## Na₃Nb₃O₆(BO₃)₂ (space group P31m)
ML-r2SCAN meta-GGA results
effective electron mass in the c direction: 0.84 mₑ